Machine-learning estimates, not calculations

estimated r2SCAN+rVV10 predicts that BaF2(111) (Fm-3m) with an Os(0001) (P63/mmc) overlayer (remark: this method failed a lab check: work of separation) has an interfacial work of separation of 0.7 J/m^2.

estimated r2SCAN+rVV10 predicts that CaZn2P2(0001) (P-3m1) with an YSi2(10-11) (P6/mmm) overlayer (remark: this method failed a lab check: work of separation) has an interfacial work of separation of 0.91 J/m^2.

estimated r2SCAN+rVV10 predicts that CoSi(100) (P213) with a TiSi(210) (Pnma) overlayer has an interfacial work of separation of 3.08 J/m^2.

estimated r2SCAN+rVV10 predicts that Pd7Se4(010) (P21212) with a Hf3Si2(100) (P4/mbm) overlayer has an interfacial work of separation of 4.03 J/m^2.

estimated r2SCAN+rVV10 gives TiN(001) on VN(001) (remark: this method has passed no lab check, and failed one on pairs that react) an interfacial work of separation of 1.34 J/m^2.

estimated r2SCAN+rVV10 gives TiAl(101) on CoO-ended PtCoO2(01−11) (delafossite structure) (remark: this method has passed no lab check, and failed one on pairs that react) an interfacial work of separation of 3.73 J/m^2.

estimated r2SCAN+rVV10 gives GaSe(0001) (P63/mmc) with a Be(10-10) (P63/mmc) overlayer (remark: this method failed a lab check: work of separation) an interfacial work of separation of 0.35 J/m^2.

estimated r2SCAN+rVV10 gives Ni(110) (Fm-3m) with a NdPt2(110) (Fd-3m) overlayer an interfacial work of separation of 3.51 J/m^2.

estimated r2SCAN+rVV10 predicts that MgO(100) (Fm-3m) with a Co2MnGa(111) (Fm-3m) overlayer (remark: this method failed a lab check: work of separation) has an interfacial work of separation of 1.17 J/m^2.

estimated r2SCAN+rVV10 predicts that NbN(100) (Fm-3m) with a Re(0001) (P63/mmc) overlayer has an interfacial work of separation of 3.35 J/m^2.

estimated r2SCAN+rVV10 gives P63/mcm Ta5N6(10-10) on P63/mmc Ti2AlN(0001) an interfacial work of separation of 4.6 J/m^2.

estimated r2SCAN+rVV10 predicts that ZrS3(001) (P21/m) with a Pd3S(001) (Cmcm) overlayer (remark: this method failed a lab check: work of separation) has an interfacial work of separation of 1.46 J/m^2.